Please note that all values here are machine-learned estimates of the indicated method's results, not actual calculations or measurements. Some random noise has been added.

When the Nb(110)/anti-rutile-type Ti2N(111) stack with 0.94 ML of F between the layers (remark: this method has passed no lab check, and failed one on pairs that react) is treated with ML-r2SCAN+rVV10, the work of separation (relaxed separated slabs minus the joined interface, per unit area, with the impurity on its preferred side) is about 1.14 J/m².
For K(110) in contact with TaN(110) (rock salt structure) across an interface containing a sheet density of 1.6e14 P atoms per cm² (remark: not checked against measurements), we find the ML-r2SCAN work of separation after relaxation to be 1.4 J/m².
For an interstitial Fe atom at the interface between V3Pt and Si(111) (remark: an idealized interface), we find the ML-r2SCAN best-site segregation energy (interface minus semiconductor interior) to be about -2.1 eV.
At the ML-r2SCAN level, the interface segregation energy for the F interstitial at the interface of Si(001) with an overlayer of amorphous Zr0.9Al0.1O1.95 (remark: an idealized interface; a learned potential made the glass) is -1.9 eV.
If ML-r2SCAN is used for substitutional Mg on the Si site at the plane of contact between Nb3Ga (relaxed from COD 1522559) and Si(111) (remark: an idealized interface), the resulting bulk-to-interface transfer energy (dopant energy at the best interface site minus that in the semiconductor) is about -3.09 eV.
The ML-HSE06 number for the pair binding strength (energy by which the neutral pair lies below its separate neutral constituents) of Sc at a site normally held by W as a nearest neighbour of Ge occupying one W site in WSe2 (P63/mmc) is 0.7 eV.
According to ML-r2SCAN, the relaxed separation work (lower of the values for leaving the impurity on the film or on the substrate) for Ce(111) on TiSi2(111) (C54 structure) with Cl at 8.9 atoms per nm² between them (remark: not checked against measurements) equals 0.8 J/m².
When W(110) in contact with YF3(001) (β-YF3 structure) across an interface containing H at an areal density of 6.9 nm^-2 (remark: this method failed a lab check: a work of adhesion's change between two substrates) is treated with ML-r2SCAN+rVV10, the interfacial work of separation (both surfaces relaxed, impurity retained by the one that binds it more strongly) is 0.9 J/m².
For an interface between TiGe2 (C54) and SiGe(001) containing As at a site normally held by Si (remark: an idealized interface), ML-r2SCAN gives the segregation energy (best interface site versus semiconductor bulk, negative values favour pile-up) as -0.79 eV.
Our ML-HSE06 estimate of the neutral complex binding energy for a complex of Si at a site normally held by N and Sb on the N sublattice at nearest-neighbour separation in BN (F-43m) is 1.9 eV.
